compound	space group	theory	remark	maximum zone-center phonon frequency (no LO-TO splitting) [cm^-1]
Na2P3	Fddd	ML-r²SCAN+rVV10	without LO-TO splitting	486
B<sub>2</sub>P<sub>2</sub>O<sub>7</sub>Br<sub>2</sub>	P-3	ML-r2SCAN	without LO-TO splitting	1322
Ca<sub>4</sub>Cu<sub>2</sub>Ni<sub>2</sub>Te<sub>3</sub>Se<sub>3</sub>	P6<sub>3</sub>/m	ML-r²SCAN+rVV10	without LO-TO splitting	250
MgNi<sub>2</sub>WO<sub>6</sub>	R3	ML-r²SCAN+U	without LO-TO splitting	825
Sb<sub>6</sub>O<sub>5</sub>F<sub>8</sub>	P1	ML-r2SCAN	without LO-TO splitting	762
Ba<sub>2</sub>LaPO<sub>6</sub>	C2/m	ML-r2SCAN	without LO-TO splitting	853
VO(AsO4)	Cc	ML-r2SCAN	without LO-TO splitting	1033
Ir<sub>3</sub>W	P4/mmm	ML-r2SCAN	without LO-TO splitting	192
Ga2Ge6Mo3S25	Pbcn	ML-r2SCAN	without LO-TO splitting	508
Mg6MnFeO8	P4/mmm	ML-r²SCAN+U	without LO-TO splitting	612
LiMgCo4	F-43m	ML-r2SCAN	without LO-TO splitting	366
Y<sub>4</sub>Mg<sub>2</sub>Al<sub>3</sub>Sb<sub>3</sub>S<sub>17</sub>	Pmma	ML-r²SCAN+rVV10	without LO-TO splitting	475
FeAg<sub>2</sub>P<sub>4</sub>O<sub>12</sub>	P4/nbm	ML-r2SCAN	without LO-TO splitting	1268
Ta<sub>2</sub>FeRu	P2<sub>1</sub>/c	ML-r2SCAN	without LO-TO splitting	267
TaAlTl<sub>2</sub>O<sub>7</sub>	P321	ML-HSE06	without LO-TO splitting	802
K<sub>2</sub>CdCr<sub>4</sub>O<sub>14</sub>·2H<sub>2</sub>O	P-1	ML-r2SCAN	without LO-TO splitting	3600
Li<sub>2</sub>SnTeO<sub>6</sub>	Pnn2	ML-r2SCAN	without LO-TO splitting	793
CaCo<sub>6</sub>O<sub>8</sub>	Fm-3m	ML-r2SCAN	without LO-TO splitting	599
YAl<sub>2</sub>Si<sub>2</sub>	P-3m1	ML-r2SCAN	without LO-TO splitting	377
Bi<sub>2</sub>Ti<sub>3</sub>S<sub>9</sub>	P2<sub>1</sub>/m	ML-r²SCANh	without LO-TO splitting	411
BaCaTb<sub>2</sub>Sc<sub>2</sub>Te<sub>8</sub>	P-1	ML-r²SCAN+rVV10	without LO-TO splitting	229
SrGa2C4	P21	ML-r2SCAN	without LO-TO splitting	1717
Sn<sub>2</sub>CuO<sub>2</sub>F<sub>2</sub>	P-1	ML-PBEsol+U	without LO-TO splitting	601
AsPO3	R3c	ML-r²SCAN+U	without LO-TO splitting	1078
Ba<sub>3</sub>As<sub>2</sub>S<sub>6</sub>	R3c	ML-r²SCAN+rVV10	without LO-TO splitting	375
Na<sub>2</sub>TiBr<sub>6</sub>	R3	ML-r2SCAN	without LO-TO splitting	266
Sc<sub>2</sub>SiSb<sub>16</sub>Te<sub>8</sub>As<sub>12</sub>	Cm	ML-r²SCAN+rVV10	without LO-TO splitting	296
clinopyroxene NaInGe<sub>2</sub>O<sub>6</sub>	-	ML-r2SCAN	without LO-TO splitting	892
KNa11BiNb3O16	Cm	ML-r2SCAN	without LO-TO splitting	740
FrZnI<sub>3</sub>	Cmc2<sub>1</sub>	ML-r²SCAN+rVV10	without LO-TO splitting	193
MgHg3Te4	P-43m	ML-r²SCAN+rVV10	without LO-TO splitting	249
KCuF3	C2/c	ML-r2SCAN	without LO-TO splitting	514